Values estimated by a neural network for known or invented materials (not first-principles results):

Compound; Method; Remark; Barrier height Φ_Bn [eV]
Ta5B6 on a diamond(110) substrate; ML-r2SCAN with HSE06 band edges; this method failed a lab check; 4.43
Au3Cu on a CdS(10-10) substrate; ML-r2SCAN with HSE06 band edges; this method failed a lab check; 0.48
PdCu3 on InAs(110); ML-r2SCAN with HSE06 band edges; this method failed a lab check; -0.38
TiRe on a GaAs(100) substrate; ML-r2SCAN with HSE06 band edges; this method failed a lab check; 0.54